Estimates for ideal, clean interfaces

When a film of YP (100) [Fm-3m] on CuInS2 (110) [I-42d] is calculated with ML-predicted r2SCAN+rVV10 (remark: this method failed a lab check: work of separation), the work of interfacial separation is 0.69 J m-2. We ran ML-predicted r2SCAN+rVV10 on a film of HgIn (10-14) [R-3m] on Au (100) [Fm-3m] and found that its work of interfacial separation is 1.98 J m-2. When a film of Ni2Ge (100) [Pnma] on HfSi (001) [Pnma] is calculated with ML-predicted r2SCAN+rVV10, the work of interfacial separation is 3.58 J m-2. When a film of LaAsTe (001) [Pnma] on RbTmO2 (10-11) [R-3m] is calculated with ML-predicted r2SCAN+rVV10, the work of interfacial separation is 0.59 J m-2.